Estimates, from a fitted model

Columns: ML-estimated stiffness coefficient C44 [gigapascals]; ML-estimated atomic volume [Å³]; ML-estimated Debye temperature [kelvin]; ML-estimated highest phonon frequency [cm-1]; ML-estimated thermal conductivity [W/(cm K)]
Sc0.82Hf0.18 | 33 24.4 297 210 0.14
K1.48Mg1.1Ti6.9O16 | 60 12.35 561 920 0.025
OsSn | 66 19.10 257 230 0.14
Ru2Si2Tm | 75 16.10 355 440 0.29
Al1.15Nb2.85 | 41 17.32 323 360 0.11
Ag3Cr2NaO8 | 14 13.86 258 890 0.009
CaIrSe3 | 22 21.4 214 240 0.017
Eu4Cd6Si5 | 38 23.3 239 280 0.024
F2 | 1.7 15.15 157 1100 0.023
CoFeHf2 | 69 15.69 310 220 0.24
tetragonal Al4CoGe2Tm2 (space group #139) | 49 18.05 354 370 0.19
Tb2Ir2S7 | 56 18.52 307 380 0.042
Mo3Sb4.34Te2.66 | 69 23.1 271 270 0.031
Hf3Si | 78 19.61 270 350 0.056
NiO8P2Pt | 77 11.22 454 1200 0.058
BaP2Zn3H2O10 | 33 11.53 396 2300 0.017
Cs0.98K0.02CdF3 | 24 17.72 286 380 0.026
cubic BaCsF3 (space group #221) | 14 23.4 226 250 0.015
TaGa2 | 63 17.03 328 270 0.14
Zr0.93Ce0.07O2 | 70 11.63 535 730 0.053
Mn2.43Fe0.47Ba0.09Ca0.03Al1.98Si3O12 | 90 9.92 714 1000 0.042
Co2O | 45 10.38 363 470 0.19
Br6Cl3Co2Eu | 5.7 29.3 133 340 0.010
Ti0.43V0.57 | 40 15.41 305 300 0.13